SnPbS2.95O0.05    ML-estimated bandgap    1.0 eV
Working with CsPbI1.7Br1.3? Remember its ML-estimated forbidden gap is 2.30 electron volts.
The ML-estimated band-gap energy of Br3 P2 Zn4 has a value of 2.39 eV.
In the case of Fe2 Mg1 O9 Si2 Y1, the room-temperature ML-estimated band gap is 2.8 electron volts.
The ML-estimated energy gap of HfAg2TeO6 is roughly 2.0 eV.
Cs2AgBiCl0.5I5.5    ML-estimated fundamental band gap    1.9 eV
The reference value for the ML-estimated band gap of Cs0.02Tl0.98Pt2S3 is 0.58 eV.
The ML-estimated bandgap of Ba2 O6 Ru1 Zn1 is roughly 0.92 electronvolts.